Estimated by a model fitted to DFT

polar orthorhombic HfO2 (space group Pca21), substitutional Si on the Hf site immediately neighbouring a single Lu atom replacing Hf by ML-HSE06 => binding energy evaluated at the conduction band's bottom -0.1 eV